A machine-learned model estimated all of the following values to approximate the stated functional; they are not calculations or measurements. Some random noise has been added.

In the ML-r2SCAN+rVV10 description of the Ru(0001)/rutile-type RuO2(110) stack with 2/3 ML of H between the layers (remark: this method has passed no lab check, and failed one on pairs that react), the interfacial work of separation (both surfaces relaxed, impurity retained by the one that binds it more strongly) is 1.2 J/m².
ML-r2SCAN | Ni(111) on TaN-ended ε-TaN-type TaN(11-21) with O at a coverage of 0.15 ML between them (remark: not checked against measurements) | relaxed separation energy per unit area | 2.4 J/m²
Entry for TiO2(101) (rutile structure) coated with Ni(111), with 9.3 S atoms per square nanometre at the boundary (remark: not checked against measurements): ML-r2SCAN work of separation (relaxed separated slabs minus the joined interface, per unit area, with the impurity on its preferred side) = about 0.0 J/m2.
The interfacial work of separation that ML-r2SCAN+rVV10 assigns to an interface holding C at 1.67 monolayer coverage between Ba(110) and MoC(10-10) (tungsten carbide structure) (remark: this method has passed no lab check, and failed one on pairs that react) is 2.2 J/m².
Using ML-r2SCAN, we find that the relaxed separation work for W(110)/ZrN(001) (rock salt structure) with 6.0e14 atoms/cm² of S between film and substrate (remark: not checked against measurements) is 0.9 J/m².
For the Pt(111)/Ta3N5(110) (pseudobrookite structure) interface after the addition of B at a dose of 1.3e15 cm^-2 (remark: not checked against measurements), ML-r2SCAN gives the relaxed work of separation (impurity left on the energetically preferred surface) as about 1.7 J/m2.
For Ru(0001) on Si3N4(10-10) (β-silicon nitride structure) with a sheet density of 5.7e14 H atoms per cm² where the two meet (remark: this method failed its lab check), the relaxed work of separation (cost per unit area of detaching the film, with the impurity on the more favourable face) at the ML-r2SCAN+rVV10 level of theory is about 1.77 J/m2.
Question: For Pb(111)/rock salt-type NaCl(110) with 6.4e14 C atoms per square centimetre between film and substrate (remark: this method failed a lab check: a work of adhesion's change between two substrates), what is the relaxed work of separation (cost per unit area of detaching the film, with the impurity on the more favourable face) in ML-r2SCAN+rVV10? Answer: 0.4 J/m².
Checked the ML-r2SCAN+rVV10 work of separation for Bi(0001) deposited over a sheet density of 5.7e14 Zr atoms per cm² on MgO(001) (rock salt structure) (remark: this method failed a lab check: a work of adhesion's change between two substrates) and got 0.35 J/m².
For the relaxed work of separation of Ag(001) on HfSi(111) (FeB structure) with 4.1 atoms of C per square nanometre where the two meet (remark: this method has passed no lab check, and failed one on pairs that react), ML-r2SCAN+rVV10 yields 1.78 J/m².
Note that the ML-r2SCAN+rVV10 relaxed separation energy per unit area for the Zn(0001)/Al-ended Ti2AlC(0001) (211 MAX structure) junction incorporating 7.1 atoms/nm² of O (remark: this method has passed no lab check, and failed one on pairs that react) is 0.7 J/m2.
Our ML-r2SCAN estimate of the separation energy per unit area (after relaxation, impurity kept on the side that minimizes the energy) for the W(110)/ζ-Fe2N-type V2C(111) interface with N at a coverage of 1/3 ML (remark: not checked against measurements) is 3.3 J/m2.
Estimated impurity-modified work of separation for Ag(111) deposited over 14.1 atoms/nm² of N on GeO2(101) (rutile structure) (remark: this method failed a lab check: a work of adhesion's change between two substrates) (ML-r2SCAN+rVV10): 0.5 J/m².
For a system consisting of ZrO2(001) (tetragonal zirconia structure) covered first with O at 12.6 atoms per nm² and then with In(101) (remark: this method failed a lab check: a work of adhesion's change between two substrates), the ML-r2SCAN+rVV10 interfacial work of separation (both surfaces relaxed, impurity retained by the one that binds it more strongly) is 0.40 J/m2.
For the interface between Pt(001) and PtCoO2(11-20) (delafossite structure) containing S at a dose of 6.9e14 cm^-2 (remark: not checked against measurements), the ML-r2SCAN impurity-modified work of separation is 1.0 J/m2.
The impurity-modified work of separation that ML-r2SCAN assigns to the Al(111)/Nb-ended NbB2(0001) (aluminium diboride structure) boundary decorated with a sheet density of 5.2e14 Cr atoms per cm² (remark: not checked against measurements) is about 3.8 J/m².
